Machine-learning estimates for real and hypothetical materials (not first-principles results):

[ML-r2SCAN with HSE06 band edges] K2CdSnTeSeS2 [Cm, No. 8], Te vacancy defect, at the allowed chemical potentials that minimize its formation energy (remark: further charges may be stable): ΔH_f (E_F = E_VBM + E_g/2) = 1.00 eV
[ML-r2SCAN with hybrid band edges] amorphous B0.9Ho0.1O1.5/4H-SiC (remark: a learned potential made the glass; this method failed a lab check; 4f levels left out): electron barrier height = 2.97 eV
[ML-r2SCAN with HSE06 band edges] Y4Se3O3 [C2/m, No. 12], substitutional P impurity at the Se site (remark: further charges may be stable): trap level E_t − E_v (1+/0) = 0.78 eV
[ML-r²SCAN] MnNb3Se6(10-10) surface [P6_322, No. 182]: work function = 4.56 eV